Every entry in this file is a machine-learned estimate of what the listed functional would return, not a calculated or measured result. Some random noise has been added.

Density functional theory with surrogate DFT-r2SCAN puts the energy of segregation (dopant at the optimal interface site minus dopant in the semiconductor) for the Pb/Si (111) heterointerface hosting a single F interstitial (remark: an idealized interface) at -2.5 eV.
The short answer is that the surrogate DFT-HSE06 binding energy (positive if they attract) (between neutral defects) for Ag at the Zr position neighboring H at the O position in baddeleyite (ZrO₂) is about 1.8 eV.
Evaluating the cluster binding energy (isolated neutral vacancy and dopants minus the neutral cluster) for the AsS2V cluster in diamond cubic silicon with surrogate DFT-HSE06 gives about 6.88 eV.
If surrogate DFT-HSE06 is used for tellurium replacing nitrogen neighboring bismuth replacing silicon in β-Si$_{3}$N$_{4}$ (#176), the resulting binding energy E$_{b}$ for neutral pair from neutral constituents (energy cost of separating the pair) is 3.12 eV.
According to surrogate DFT-HSE06, the binding energy of the complex (energy released on pairing) for neutral pair from neutral constituents for a complex of an Ag-on-W substitution and a Bi-on-S substitution (AgW–BiS) in tungstenite (WS2) (P6_3/mmc) equals 0.7 eV.
